At the ML-r²SCAN shifted to the HSE06 gap level, Li$_{15}$Ni$_{2}$Au$_{3}$Se$_{10}$ [I$\bar{4}$2d] shows a predicted onset above band gap of 0.14 eV. At the ML-r²SCAN+rVV10 shifted to the HSE06 gap level, Ba3In2As4 [C2/c] shows a predicted onset above band gap of 0.18 eV. At the ML-r²SCAN+U shifted to the HSE06 gap level, BaSrCa$_{2}$Mn$_{2}$O$_{8}$ [Pnma] shows a predicted onset above band gap of 0.22 eV. At the ML-r²SCAN shifted to the HSE06 gap level, MgZn$_{3}$F$_{8}$ [Cm] shows a predicted onset above band gap of 0.93 eV. At the ML-r²SCAN+U shifted to the HSE06 gap level, Ca12OsV7O32 [P1] shows a predicted onset above band gap of 0.30 eV. According to ML-r²SCAN shifted to the HSE06 gap, La$_{5}$Ag$_{2}$Ge$_{5}$Au$_{3}$S$_{15}$ [Cmcm] has a predicted onset above band gap of 0.27 eV. According to ML-r²SCAN+rVV10 shifted to the HSE06 gap, Li$_{2}$SO$_{4}$ [P2$_{1}$/c] has a predicted onset above band gap of 1.12 eV. At the ML-r²SCAN+rVV10 shifted to the HSE06 gap level, Ge$_{12}$H$_{16}$O$_{2}$ [P2$_{1}$/c] shows a predicted onset above band gap of 0.18 eV. According to ML-r²SCAN shifted to the HSE06 gap, YAgTeO [P2$_{1}$] has a predicted onset above band gap of 0.19 eV. According to ML-r²SCAN+rVV10 shifted to the HSE06 gap, C15H13NO2 [P-1] has a predicted onset above band gap of 0.05 eV. At the ML-r²SCAN shifted to the HSE06 gap level, Na$_{2}$Ta$_{4}$O$_{11}$ [P$\bar{1}$] shows a predicted onset above band gap of 0.22 eV. According to ML-r²SCAN shifted to the HSE06 gap, KAu(ClO$_{3}$)$_{4}$ [C2] has a predicted onset above band gap of 0.04 eV. According to ML-r²SCAN+rVV10 shifted to the HSE06 gap, La$_{2}$I$_{5}$ [P2$_{1}$/m] has a predicted onset above band gap of 0.13 eV. According to ML-r²SCAN shifted to the HSE06 gap, BiCu2O2(AsO4) [Pnma] has a predicted onset above band gap of 0.10 eV. At the ML-r²SCAN+U shifted to the HSE06 gap level, RbNaC$_{2}$S$_{4}$O$_{16}$ [C2/m] shows a predicted onset above band gap of 0.67 eV. According to ML-r²SCAN shifted to the HSE06 gap, NiSi$_{3}$P$_{4}$ [I$\bar{4}$2m] has a predicted onset above band gap of 0.38 eV. At the ML-r²SCAN shifted to the HSE06 gap level, Cs(H$_{2}$SO$_{4}$)(HSO$_{4}$) [C2] shows a predicted onset above band gap of 1.12 eV. At the ML-r²SCAN shifted to the HSE06 gap level, CsRbLiGa3F12 [P63/mcm] shows a predicted onset above band gap of 0.25 eV. At the ML-r²SCAN+rVV10 shifted to the HSE06 gap level, Zr3H13C10Br6N3 [P21/c] shows a predicted onset above band gap of 0.06 eV. At the ML-r²SCAN+rVV10 shifted to the HSE06 gap level, BaSnCl$_{4}$ [C2/m] shows a predicted onset above band gap of 0.25 eV. At the ML-r²SCAN+U shifted to the HSE06 gap level, Ag2RuF7 [No. 15] shows a predicted onset above band gap of 0.03 eV. According to ML-r²SCAN+rVV10 shifted to the HSE06 gap, CsNaHfBr$_{6}$ [P$\bar{3}$1c] has a predicted onset above band gap of 0.01 eV. At the ML-r²SCAN shifted to the HSE06 gap level, Ac$_{2}$ScVO$_{7}$ [Imma] shows a predicted onset above band gap of 0.16 eV. According to ML-r²SCAN+rVV10 shifted to the HSE06 gap, HgYAgSeS$_{2}$ [Cmcm] has a predicted onset above band gap of 0.19 eV.